Estimated by a model fitted to DFT

MoS2 [P63/mmc], Ru interstitial carrying total charge +1, bulk 2H
functional: surrogate HSE06
hopping barrier for long-range diffusion: 1.16 eV

baddeleyite (ZrO2), extra F atom between lattice sites paired with S substituting for O at nearest-neighbour distance
functional: ML-HSE06
remark: shallow levels aren't counted
+6/+5 ionization level above the VBM: 0.33 eV

zinc-blende SiGe [F-43m], As on Ge's site next to a vacancy of Si, an ordered alloy
functional: ML-predicted HSE06
remark: shallow levels aren't counted
thermodynamic charge transition level (0/-1) from the valence band: 0.46 eV

silicon, complex of Te at a Si site and a Fe atom at an interstitial site
functional: ML-HSE06
binding energy with the Fermi level at the conduction band's bottom: 0.43 eV

In0.5Ga0.5As, with In and Ga in alternate (001) planes (the real alloy is mostly random), hafnium atom occupying an indium site paired with a hydrogen interstitial
functional: ML-HSE06
remark: shallow levels aren't counted
location of ε(+2/0) above the valence band edge: 0.48 eV

α-quartz SiO2 [P3221], Mg_Si-Na_i pair
functional: ML-predicted HSE06
fixed-charge binding energy (q = +1): 0.99 eV

monoclinic HfO2 [P21/c], complex of In occupying one Hf site and an extra C atom between lattice sites at nearest-neighbour separation
functional: estimated HSE06
remark: shallow levels aren't counted
transition level above valence band (0/-1): 3.39 eV

wurtzite AlN, substitutional Ge on the Al sublattice next to a Li interstitial
functional: surrogate HSE06
remark: shallow levels aren't counted
ε(-1/-2) − E_V: 5.58 eV